Compound & Functional & Remark & Volumetric mass density [g cm⁻³] \\
\hline
melt-quenched amorphous La–Hf–O (33.9 at.% La, 5.1 at.% Hf and 61 at.% O) & ML-r2SCAN+rVV10 & a learned potential made the glass & 6.63 \\
a-TiZrHfB (atomic ratio Ti:Zr:Hf:B = 38:22:15:25) & ML-DFT (r2SCAN) & a learned potential made the glass & 6.85 \\
melt-quenched amorphous Y–La–O (32.8 at.% Y, 7.2 at.% La and 60 at.% O) & ML-r2SCAN+rVV10 & a learned potential made the glass & 5.29 \\
amorphous Sb12Ge8Se68Te12 & ML-r2SCAN+rVV10 & a learned potential made the glass & 4.76 \\